Estimates, from a fitted model

Columns: ML-estimated Debye temperature [K]; ML-estimated heat of formation [eV/atom]; ML-estimated Hill shear modulus [GPa]; ML-estimated melting temperature [K]
FeSc2H6O4F7, 420, -2.46, 23.3, 790
In0.14Y0.86, 230, -0.25, 26.1, 1561
PdTe2W5, 190, 0.02, 35.9, 1739
TaSe0.61S1.39 (P6_3/mmc, no. 194), 220, -1.13, 30.5, 1545
In3B6Ru8, 420, -0.26, 107, 1803
Mn2.15Ir5Si0.4B1.6, 310, -0.37, 109, 1770
CaNi3Ru4S12, 400, -0.68, 57, 1360
Ir0.77Sn0.23O2, 450, -1.04, 94, 1736
SnScY, 310, -0.78, 45.1, 2109
Y3Au0.99Al0.01 (Pnma, no. 62), 190, -0.50, 18.9, 1416
SbPdSi, 290, -0.35, 44.9, 1091
Sr2Cr3Nb2O2, 340, -1.15, 61, 1742
La0.95Dy0.05Pt3P, 220, -1.08, 53, 1782
Sr3SbN24, 290, 0.16, 15.4, 737
GeB3I11, 110, -0.16, 5.3, 412
GaSmO3, 510, -3.09, 92, 2025
Zr5Ge1.53Ru1.47, 320, -0.72, 67, 2014
SnPt2Y, 240, -1.00, 45.5, 1839
Zn2K3SbO6, 380, -1.85, 36.7, 1453
AlBTa, 510, -0.52, 138, 2386
P12PtC4, 360, 0.11, 28.4, 959
ScSi3Ni, 510, -0.63, 80, 1512
Ba0.51Sr0.34As12Ir4, 300, -0.52, 65, 1611
Sc3InB0.6S0.4, 400, -0.83, 60, 1712
Sr2MnNi2As2O2, 250, -1.45, 42.6, 1462
Hg2CeGe2 (I4/mmm, no. 139), 190, -0.42, 28.5, 1083
SnRb2BaSe4, 150, -1.36, 10.7, 1196
Zn4ErNaSb4, 200, -0.41, 17.3, 1129
Ru0.97Co0.03Ge, 380, -0.34, 80, 1710
In4Tl, 98, -0.04, 5.9, 425
Ni5Sb4, 310, -0.30, 50, 1283
RhFeSr3O6, 390, -2.40, 59, 1746